Surrogate-model predictions

Sc(0001) on YPO4(100) (zircon structure) by ML-r²SCAN+rVV10 (remark: this method failed a lab check: a work of adhesion's change between two substrates) -> interfacial work of separation 1.46 J m-2
terbium monotelluride (100)/calcium hydride chloride (001) interface by ML-r²SCAN+rVV10 (remark: this method failed a lab check: work of separation) -> interfacial work of separation 0.33 J m-2
titanium(0001)/yttrium dihydride (111) interface by ML-r²SCAN+rVV10 -> interfacial work of separation 2.4 J m-2
AuZn(111)/aluminum antimonide (111)B interface by ML-r²SCAN+rVV10 (remark: this method failed a lab check: work of separation) -> interfacial work of separation 1.82 J m-2
R-3m PtCoO2(0001) on R-3m KNdS2(0001) by ML-r²SCAN+rVV10 (remark: this method failed a lab check: work of separation) -> interfacial work of separation 1.24 J m-2
Fd-3m YRh2(110) on Pm-3m RuAl(110) by ML-r²SCAN+rVV10 -> interfacial work of separation 4 J m-2
rhenium(0001)/antimony triiodide (01-12) interface by ML-r²SCAN+rVV10 (remark: this method failed a lab check: work of separation) -> interfacial work of separation 1.81 J m-2
FeNi(101)/vanadium phosphide (10-10) interface by ML-r²SCAN+rVV10 -> interfacial work of separation 3.52 J m-2